Task: estimate the ML-r2SCAN with HSE06 band edges result for N incorporated on the O sublattice in Ca2SiO4 (space group Pnma) (remark: further charges may be stable).
Answer: E(+/0) - E_VBM 1.15 eV

Task: estimate the ML-r2SCAN result for Nb2Ni3Pd3 (space group R32).
Answer: plasma frequency 3.00 eV

Task: estimate the ML-r2SCAN+rVV10 result for Ge4H5CN2Cl (space group P21/c).
Answer: enthalpy of formation -0.23 eV per atom

Task: estimate the ML-r2SCAN+rVV10 with HSE06 band edges result for As incorporated on the Se sublattice in InSe (space group P63/mmc) (optimal growth conditions for forming the defect) (remark: further charges may be stable).
Answer: formation energy for EF in the middle of the band gap 0.87 eV

Q: What does ML-r2SCAN give for the RhCoSi(112) surface (space group P4/mbm)?
A: The E_vac − EF is 4.75 eV.

Task: estimate the ML-r2SCAN result for BaPtF6 (space group R-3) (remark: without LO-TO splitting).
Answer: ω_max(Γ) 600 cm⁻¹

Task: estimate the ML-r2SCAN+rVV10 result for the Rb2YBiTe4(20-1) surface (space group P2/m).
Answer: surface energy per unit area 0.38 J m-2

Task: estimate the ML-r2SCAN result for the largely disordered Tl3Mg/amorphous HfO2 interface (remark: a learned potential made the glass).
Answer: unrelaxed interfacial separation energy per unit area 1.06 J m-2